Estimates, from a fitted model

Columns: ML-estimated bandgap [electron-volts]; ML-estimated total thermal conductivity [W/(cm K)]; ML-estimated volume per atom [Å³]; ML-estimated bulk modulus [GPa]; ML-estimated characteristic Debye temperature [K]
CaGe2H2O6 (P21/c), 5.16, 0.027, 11.30, 70, 432
Ni0.7Co0.3PS, 0.45, 0.066, 14.22, 114, 474
AgGa<sub>0.1</sub>Al<sub>0.9</sub>Te<sub>2</sub>, 2.10, 0.010, 29.6, 43.6, 185
SrMnGe2O5.64S0.36, 3.16, 0.022, 14.05, 88, 391
RbSm2AgSe4, 1.70, 0.011, 28.0, 44.3, 201
Ce<sub>8</sub>As<sub>2</sub>S<sub>15</sub>, 2.11, 0.011, 24.1, 63, 280
Ag<sub>2</sub>Al<sub>2</sub>Nd<sub>2</sub>Ge<sub>6</sub>Se<sub>19</sub>, 1.88, 0.0048, 25.4, 39.8, 204
CuS1.96Se0.04O7, 3.12, 0.030, 12.90, 24.3, 316
TiSb<sub>25</sub>O<sub>39</sub>, 3.05, 0.017, 16.40, 35.5, 270
SrMnIn<sub>2</sub>As<sub>1.4</sub>P<sub>0.6</sub>O<sub>8</sub>, 2.94, 0.017, 14.24, 85, 338
AlS0.11Se0.89, 2.50, 0.037, 22.7, 40.8, 272
AgAl0.91Ga0.09Te2 (I-42d), 2.11, 0.010, 29.6, 43.8, 185
Zn0.71Cu2SnHg0.29S4, 1.26, 0.021, 20.3, 69, 281
EuNa<sub>2</sub>SnS<sub>3.96</sub>O<sub>0.04</sub>, 2.29, 0.013, 24.4, 33.5, 237
ZnAgKSe<sub>2</sub>, 2.12, 0.0072, 25.0, 29.5, 189
SrCs<sub>2</sub>Ge<sub>2</sub>SeO<sub>8</sub>, 4.75, 0.011, 18.15, 42.9, 277
CdSiI, 2.14, 0.021, 28.7, 26.5, 176
Tl<sub>1.8</sub>Rb<sub>0.2</sub>SnSe<sub>3</sub>, 1.27, 0.0038, 30.2, 19.5, 128
TeCl<sub>3.99</sub>Br<sub>0.01</sub> (C2/c, no. 15), 3.14, 0.0067, 30.3, 11.1, 144
Lu<sub>7</sub>O<sub>5</sub>F<sub>11</sub>, 7.71, 0.042, 12.69, 131, 362
SrLi2Nb2S7 (Cmcm), 1.30, 0.009, 20.3, 54, 312
Ag<sub>2</sub>MgInF<sub>4.9</sub>Br<sub>2.1</sub>, 3.23, 0.008, 18.00, 46.8, 222
MnK<sub>2</sub>O<sub>8</sub>, 1.87, 0.016, 14.72, 25.0, 255
Zn<sub>3</sub>Na<sub>2</sub>Se<sub>4</sub>, 2.84, 0.014, 23.0, 36.5, 231